# Properties predicted by machine learning for real and hypothetical materials (not first-principles results)

[ML-r2SCAN+rVV10] BaBiKPt [#40]: bulk modulus = 29.9 GPa